Estimated by a model fitted to DFT

Im-3m W(110) on P63/mmc Cd(0001) by ML-estimated r2SCAN+rVV10 => work of separation 2.71 J m-2
film of cubic PbSe(100) on tetragonal BaZrN$_2$(001) by ML-estimated r2SCAN+rVV10 => work of separation 0.87 J m-2
film of AlB2-type YSi$_2$(10$\bar{1}$0) on cubic LaP(100) by ML-estimated r2SCAN+rVV10 (remark: this method failed a lab check: work of separation) => work of separation 1.05 J m-2
film of monoclinic Nb$_2$Se(001) on bcc Mo(110) by ML-estimated r2SCAN+rVV10 => work of separation 2.64 J m-2
I4/m Ti5Se4(100) on P213 PdGa(110) by ML-estimated r2SCAN+rVV10 => work of separation 1.36 J m-2
C2/c Pd5B2(100) on Cmce KO(111) by ML-estimated r2SCAN+rVV10 (remark: this method failed a lab check: work of separation) => work of separation 0.76 J m-2
film of cubic ScPt$_3$(110) on cubic MgAl$_2$O$_4$(110) by ML-estimated r2SCAN+rVV10 (remark: this method failed a lab check: work of separation) => work of separation 1.8 J m-2
Ni$_2$Si(210) (Co2Si structure)/Cu(001) interface by ML-estimated r2SCAN+rVV10 (remark: this method has passed no lab check, and failed one on pairs that react) => work of separation 3.36 J m-2
film of monoclinic Bi$_2$In$_4$S$_9$(001) on cubic SrN$_2$O$_6$(110) by ML-estimated r2SCAN+rVV10 => work of separation 0.37 J m-2
Pm-3m YZn(110) on Pm-3m SrHg(110) by ML-estimated r2SCAN+rVV10 => work of separation 1.56 J m-2
I4/mmm MoSi2(101) on Pm-3m YAg(111) by ML-estimated r2SCAN+rVV10 => work of separation 3.24 J m-2
film of orthorhombic CaSO$_4$(001) on hexagonal CdS(10$\bar{1}$0) by ML-estimated r2SCAN+rVV10 => work of separation 0.3 J m-2
Pnnm In4Se3(010) on F-43m ZnTe(110) by ML-estimated r2SCAN+rVV10 => work of separation 0.2 J m-2
film of tetragonal Ca$_4$As$_2$O(001) on rhombohedral CuRhO$_2$(10$\bar{1}$4) by ML-estimated r2SCAN+rVV10 => work of separation 1.99 J m-2
Cmce CoGe2(110) on Cmcm BaPdS2(110) by ML-estimated r2SCAN+rVV10 (remark: this method failed a lab check: work of separation) => work of separation 1.31 J m-2
film of cubic Sc$_3$InN(111) on C15 PrMg$_2$(111) by ML-estimated r2SCAN+rVV10 => work of separation 2.38 J m-2
film of fcc Pt(111) on trigonal CaZn$_2$As$_2$(0001) by ML-estimated r2SCAN+rVV10 (remark: this method failed a lab check: work of separation) => work of separation 2.21 J m-2
film of hexagonal Mg(10$\bar{1}$0) on bcc Nb(100) by ML-estimated r2SCAN+rVV10 => work of separation 2.43 J m-2
film of tetragonal CuAlS$_2$(101) on cubic LiCl(100) by ML-estimated r2SCAN+rVV10 => work of separation 0.24 J m-2
film of cubic V$_3$Sb(110) on fcc Pt(111) by ML-estimated r2SCAN+rVV10 => work of separation 6.28 J m-2
P63/mmc MoTe2(0001) on R-3m KLaTe2(0001) by ML-estimated r2SCAN+rVV10 => work of separation 0.22 J m-2
film of cubic TbHg(100) on cubic LaTe(100) by ML-estimated r2SCAN+rVV10 => work of separation 1.5 J m-2
film of hexagonal PtSb(10$\bar{1}$0) on hexagonal Nb$_3$Se$_4$(10$\bar{1}$0) by ML-estimated r2SCAN+rVV10 => work of separation 1.12 J m-2
film of tetragonal InGaP$_2$(112) [zincblende (110)] on orthorhombic PtO$_2$(010) by ML-estimated r2SCAN+rVV10 => work of separation 2.67 J m-2
film of fcc Al(100) on Ruddlesden-Popper Ca$_3$Ti$_2$O$_7$(100) by ML-estimated r2SCAN+rVV10 (remark: this method failed a lab check: work of separation) => work of separation 1.42 J m-2
film of Td-WTe$_2$(001) on cubic LaCd(110) by ML-estimated r2SCAN+rVV10 => work of separation 1.09 J m-2
film of cubic MgPd(100) on tetragonal Mo$_5$Si$_3$(100) by ML-estimated r2SCAN+rVV10 => work of separation 3.76 J m-2
Imm2 Cu2SnTe3(010) on F-43m DyNiSb(110) by ML-estimated r2SCAN+rVV10 (remark: this method failed a lab check: work of separation) => work of separation 1.43 J m-2
film of orthorhombic AuSn$_4$(010) on cubic YP(100) by ML-estimated r2SCAN+rVV10 => work of separation 1 J m-2
film of monoclinic Nb$_2$Se$_3$(10$\bar{1}$) on cubic YPt$_3$(110) by ML-estimated r2SCAN+rVV10 => work of separation 1.94 J m-2
Pm-3m RuAl(111) on Fm-3m GeTe(111) by ML-estimated r2SCAN+rVV10 (remark: this method failed a lab check: work of separation) => work of separation 3.34 J m-2
P213 FeSi(110) on Pm-3m K3AuO(110) by ML-estimated r2SCAN+rVV10 => work of separation 1.31 J m-2